Machine-learning estimates, not calculations

formula  theory  work of interfacial separation [J/m²]
BP(110) on top of CaSe(100)  ML-r2SCAN+rVV10  0.4